Q: What does ML-DFT-r2SCAN give for Zr5ScZnInB2 (R3m)?
A: The reflectivity at 633 nm is 49.4 %.

Task: estimate the ML-DFT-r2SCAN result for Ca₃IrZn (P2₁/c, monoclinic).
Answer: reflectivity at 633 nm 52.9 %